ML-hybrid DFT (HSE06) gives Ba(OH)₂·H₂O (Pmc2₁, orthorhombic) an ε_inf of 2.6.

ML-DD-RSH-CAM gives a Hᵢ center in Pb₅Ti₅O₁₄ (P1, triclinic) (remark: further charges may be stable) a transition level ε(+/0) measured from the VBM of 1.2 eV.